Sr₃Lu₂As₄ (space group C2/c, No. 15), (111) slab, from the bulk band edges / ML-HSE06 / ionization potential 3.24 eV
In₂S₃ (space group Pbcn, No. 60), (001) slab, from the bulk band edges / ML-r²SCAN / ionization potential 6.76 eV
Ba₂AlNiO₆ (space group C2/c, No. 15), (131) slab, from the bulk band edges / ML-r2SCAN+U / ionization potential 5.66 eV
Ti4N4IBr3 (space group P4mm), (111) surface, from the bulk band edges / ML-r²SCAN / ionization potential 5.77 eV
orthorhombic YCrO₃, (001) slab, from the bulk band edges / ML-HSE06 / ionization potential 5.91 eV
Fe2(SO3)3 (space group P63/m), (10-10) surface, from the bulk band edges / ML-r2SCAN+U / ionization potential 7.61 eV
BaMn₃CuAuS₅ (space group P2/c, No. 13), (102̄) slab, from the bulk band edges / ML-HSE06 / ionization potential 5.34 eV
Rb₂ZrF₆ (space group P3̄m1, No. 164), (101̄0) slab, from the bulk band edges / ML-r²SCAN / ionization potential 7.99 eV
CaAg₂F₄ (space group Cmmm, No. 65), (010) slab, from the bulk band edges / ML-HSE06 / ionization potential 7.37 eV
La₂Se₃ (space group Pnma, No. 62), (101) slab, from the bulk band edges / ML-r2SCAN+rVV10 / ionization potential 5.24 eV
Ca2ZnGe2O7 (space group P-421m), (101) surface, from the bulk band edges / ML-HSE06 / ionization potential 7.46 eV
PbAl₂Se₂S₂ (space group Cccm, No. 66), (010) slab, from the bulk band edges / ML-r2SCAN+rVV10 / ionization potential 5.46 eV
Ba₃MgTiN₄ (space group Pnna, No. 52), (111) slab, from the bulk band edges / ML-HSE06 / ionization potential 2.26 eV
C6H12N2O6V2Zn2 (space group P21/c), (001) surface, from the bulk band edges / ML-r2SCAN+rVV10 / ionization potential 6.63 eV
MgNb₂V₂O₈ (space group C2, No. 5), (100) slab, from the bulk band edges / ML-r2SCAN+U / ionization potential 3.51 eV
MnF₂ (space group P4₂/mnm, No. 136), (110) slab, from the bulk band edges / ML-HSE06 / ionization potential 7.66 eV
CrCl₃ (space group R3̄, No. 148), (101̄7) slab, from the bulk band edges / ML-r2SCAN+U+rVV10 / ionization potential 7.88 eV
Cs₂NaErF₆ double perovskite, (111) slab, from the bulk band edges / ML-r²SCAN (remark: 4f levels left out) / ionization potential 6.79 eV
Gd₂CuO₄ (space group I4/mmm, No. 139), (001) slab, from the bulk band edges / ML-HSE06 / ionization potential 7.19 eV
MgTiPt₂Bi₂ (space group I4̄2d, No. 122), (110) slab, from the bulk band edges / ML-r²SCAN / ionization potential 4.06 eV
Rb2CdCl4 (space group I4/mmm), (001) surface, from the bulk band edges / ML-HSE06 / ionization potential 6.89 eV
Cs₃InAs₂ (space group P1̄, No. 2), (001) slab, from the bulk band edges / ML-HSE06 / ionization potential 2.14 eV
LiSTiN (space group Pnma), (011) surface, from the bulk band edges / ML-r²SCAN / ionization potential 5.28 eV
Rb3PrS3 (space group P213), (110) surface, from the bulk band edges / ML-r2SCAN+rVV10 (remark: 4f levels left out) / ionization potential 4.16 eV